Learned estimates of DFT results (not simulated directly)

ML-HSE06 with spin–orbit coupling predicts that the ZnMgS (Zn content 18.75%)/AlAsP (P content 56.25%) heterojunction, coherently strained to (001)-oriented AlP (remark: this method failed a lab check) has a conduction band offset of AlAs0.4375P0.5625 with respect to Zn0.1875Mg0.8125S of -0.4 eV.
ML-HSE06 with spin–orbit coupling gives In0.5625Ga0.4375As/GaAs0.3125Sb0.6875 on In0.75Al0.25As(001) (remark: this method failed a lab check) a conduction band offset of GaAs0.3125Sb0.6875 with respect to In0.5625Ga0.4375As of 0.5 eV.